A fitted model's guesses for known or invented materials (not first-principles results)

PtPdSr₅ in P2₁/m / ML-r2SCAN / hyperbolic spectral bandwidth Δ(ħω): 0.000 eV
V6GaAl2 in P-1 / ML-r2SCAN / hyperbolic spectral bandwidth Δ(ħω): 0.000 eV
In₅AuRh₆ in Cmmm / ML-r2SCAN / hyperbolic spectral bandwidth Δ(ħω): 0.000 eV
Au₅Rh₆Ru₆Pd₅Nb₆ in I4̄ / ML-r2SCAN / hyperbolic spectral bandwidth Δ(ħω): 0.000 eV
Au₃Mg₂Ca₃ in Cmcm / ML-r2SCAN / hyperbolic spectral bandwidth Δ(ħω): 0.000 eV
Ta6W3Re in P21/m / ML-r2SCAN / hyperbolic spectral bandwidth Δ(ħω): 0.000 eV
Ga₄Ag₃MgBa₂ in P4̄m2 / ML-r2SCAN / hyperbolic spectral bandwidth Δ(ħω): 0.000 eV
Au₉Pb₄Rh₉ZrSr in Pnc2 / ML-r2SCAN / hyperbolic spectral bandwidth Δ(ħω): 0.000 eV
LiNb₄C₂Sb in P6̄m2 / ML-r2SCAN / hyperbolic spectral bandwidth Δ(ħω): 0.000 eV
Ca2Ir5Zn4 in Fmmm / ML-r2SCAN / hyperbolic spectral bandwidth Δ(ħω): 0.000 eV
Ir2Nb5 in C2/c / ML-r2SCAN / hyperbolic spectral bandwidth Δ(ħω): 0.000 eV
HfZrAs2Te2 in Imm2 / ML-r2SCAN / hyperbolic spectral bandwidth Δ(ħω): 0.000 eV
Sc5Ni4Pd in P4/mmm / ML-r2SCAN / hyperbolic spectral bandwidth Δ(ħω): 0.000 eV
Ru₅Co₅MnZr₂ in P6mm / ML-r2SCAN / hyperbolic spectral bandwidth Δ(ħω): 0.000 eV
BiTi₂As in R3m / ML-r2SCAN / hyperbolic spectral bandwidth Δ(ħω): 0.000 eV
Pd₃As in Pnma / ML-r2SCAN / hyperbolic spectral bandwidth Δ(ħω): 0.000 eV
In₂ZnMg in Cmcm / ML-r2SCAN / hyperbolic spectral bandwidth Δ(ħω): 0.000 eV
BaAc2GeSe2 in Pmmn / ML-r2SCAN+rVV10 / hyperbolic spectral bandwidth Δ(ħω): 0.000 eV
Zn4RuPd in I4mm / ML-r2SCAN / hyperbolic spectral bandwidth Δ(ħω): 0.000 eV
NbHf₄N₅ in P6₃/mmc / ML-r2SCAN / hyperbolic spectral bandwidth Δ(ħω): 0.000 eV
AgMg₂Sc₂ in I4/mmm / ML-r2SCAN / hyperbolic spectral bandwidth Δ(ħω): 0.000 eV
Zn₂RuLa₆ in Amm2 / ML-r2SCAN / hyperbolic spectral bandwidth Δ(ħω): 0.000 eV
La₂₅In₉Ge₂Ir₄ in P1̄ / ML-r2SCAN / hyperbolic spectral bandwidth Δ(ħω): 0.000 eV
La₂Si in Pnma / ML-r2SCAN / hyperbolic spectral bandwidth Δ(ħω): 0.000 eV